Output of a DFT surrogate for possibly hypothetical materials (not simulated directly):

## a-SiO2–La2O3 (94.7 mol% SiO2, 5.3 mol% La2O3)
ML-r2SCAN results
remark: a learned potential made the glass
predicted E_gap (incl. tail states): 4.7 eV

## MoErO4Br in C2/m
ML-r2SCAN results
electron effective mass m*: 1.5 m_e

## (010)-oriented Sn5Co3Ca2 surface in C2/c
ML-RPBE results
RPBE adsorption energy of H: -0.3 eV

## (10-1)-oriented CoDy3Ge3 surface in C2/m
ML-r2SCAN results
work function: 3.1 eV

## In0.75Ga0.25As0.5Sb0.5/In0.1875Al0.8125As0.4375Sb0.5625 on InP0.8125Sb0.1875(001)
ML-HSE06 with spin–orbit coupling results
remark: this method failed a lab check
hole barrier from the first layer into the second layer: 0.5 eV

## (0001)-oriented Sn2TiHf2C2 surface in P-3m1
ML-RPBE results
RPBE adsorption energy of H: 0.1 eV

## Sb4Se3S3 in Pmc21, sulfur-site silicon, in the growth that favours it most
ML-r²SCAN+rVV10 with HSE06 band edges results
remark: further charges may be stable
midgap formation energy: 2.2 eV

## 1L-MoS2 on a Pt(110) electrode
ML-r²SCAN+rVV10 results
unrelaxed W_sep: 1.7 J m⁻²